These calculated values have been blurred a little, so none is exact

Compound, Space group, System, Functional, Remark, Result
Ge, Fd-3m, "Ar migration by the interstitial mechanism, diamond-cubic, charge 0", approximate DFT (r2SCAN), -, migration barrier for 3D percolation 1.27 eV
monoclinic HfO2, P21/c, N on O's site next to a vacancy of O, approximate hybrid DFT (HSE06), -, pair binding energy for N_O^• + V_O^•• → (N_O-V_O)^••• (isolated defects minus complex) 0.2 eV
c-indium oxide, -, gallium dopant on an indium site adjacent to a molybdenum dopant on an indium site, approximate hybrid DFT (HSE06), -, (3+/2+) triple donor level above the valence band 1.93 eV
α-quartz silica, "P3_221, trigonal", gallium dopant on a silicon site adjacent to a nitrogen dopant on an oxygen site, approximate hybrid DFT (HSE06), -, pair binding energy for Ga_Si′ + N_O^× → (Ga_Si-N_O)′ (isolated defects minus complex) 0.14 eV
A-lanthanum oxide, -, silicon dopant on a lanthanum site adjacent to a lanthanum vacancy, approximate hybrid DFT (HSE06), the host may rearrange around Si_La–v_La(-4); Si_La–v_La(-4) may not be converged; Si_La–v_La can rearrange into a lower defect, (2−/4−) transition level above the valence band 4.97 eV
4H-silicon carbide, -, silicon on the carbon site adjacent to silicon on the carbon site, approximate hybrid DFT (HSE06), -, pair binding energy for neutral defects (isolated defects minus complex) 0.4 eV
cubic Y2O3, Ia-3, Ca on Y's site next to Ge on Y's site, approximate hybrid DFT (HSE06), -, (0/2−) transition level above the valence band 3.58 eV
rhombohedral lithium tantalate, -, "vanadium diffusing interstitially, q=+2, unpaired electrons: 3", approximate hybrid DFT (HSE06), -, migration barrier for 3D percolation 3.18 eV
zincblende boron nitride, -, "cobalt diffusing interstitially, q=+1, unpaired electrons: 2", approximate DFT (r2SCAN), -, migration barrier for 3D percolation 1.35 eV
monoclinic zirconia, "P2_1/c, monoclinic", titanium dopant on a zirconium site adjacent to a zirconium vacancy, approximate hybrid DFT (HSE06), the host may rearrange around Ti_Zr–v_Zr(0); Ti_Zr–v_Zr can rearrange into a lower defect; the host may rearrange around v_Zr(0); v_Zr can rearrange into a lower defect, pair binding energy for neutral defects (isolated defects minus complex) 0.16 eV
rhombohedral lanthanum aluminate, -, fluorine dopant on an oxygen site adjacent to a strontium dopant on a lanthanum site, approximate hybrid DFT (HSE06), -, pair binding energy for F_O^• + Sr_La′ → (F_O-Sr_La)^× (isolated defects minus complex) 0.18 eV
zinc-blende GaSb, F-43m, Te on Sb's site next to a vacancy of Ga, approximate hybrid DFT (HSE06), -, pair binding energy for Te_Sb^• + V_Ga′′ → (Te_Sb-V_Ga)′ (isolated defects minus complex) 0.98 eV